Surrogate-model predictions for known or invented materials

ML-r2SCAN meta-GGA predicts that Sr9Ca3Zn4Ga12Ag8 in P4/mmm has a transverse contraction ratio of 0.286.
ML-HSE06 hybrid DFT predicts that La2VSe4 in P21/m has a Δn of 0.095.
ML-r2SCAN meta-GGA gives TiNi5Al4 in P4/mmm an ε2 at 1.25 eV excluding the intraband (Drude) term of 9.8.
ML-r2SCAN meta-GGA predicts that AlRhO3 in C2 has a mean acoustic wave velocity of 4.83 km s⁻¹.
ML-r2SCAN meta-GGA predicts that TaCuAu in P4/nmm has a solar absorptivity of the opaque material of 37.6 %.
ML-r2SCAN meta-GGA gives La2MgIr4Sb3 in P-4m2 a maximum spin moment within an atomic sphere of 0.29 μ_B.
ML-r2SCAN+rVV10 predicts that BaCdTiTe4 in Ama2 (at 300 K) has a phonon frequency at which cumulative κ_lat reaches 50% of the total of 21.2 1/cm.
ML-r2SCAN+rVV10 gives Mg4Mn2In6Te15 in P21 a stiffness coefficient c44 of 14.6 GPa.
ML-r2SCAN meta-GGA gives AgBiP4O12 in C2/c an index of refraction of 1.73.
ML-r2SCAN+rVV10 predicts that Ca2ZnInN in P21/m has an imaginary permittivity ε″ at 633 nm of 10.5.
ML-r2SCAN+rVV10 gives Ga2PSe in P4/mmm a fraction of daylight transmitted by a 10-nm-thick film of 31.8 %.
ML-r2SCAN + SOC gives RbLiF2 in Cmcm a valence-band spin-splitting energy of 0.00 meV.
ML-r2SCAN meta-GGA gives Ti6WCo5 in Immm an E_coh (SOC) of 5.19 eV per atom.
ML-r2SCAN meta-GGA predicts that IrNiGe in P3m1 has a reflectance at 450 nm of 46.0 %.
ML-r2SCAN meta-GGA gives LaCuAl3 in I4mm an average interband ε₂ between 800 and 2500 nm of 34.5.
ML-r2SCAN meta-GGA predicts that α-Li7VN4 has a modulus of hydrostatic compression of 94 GPa.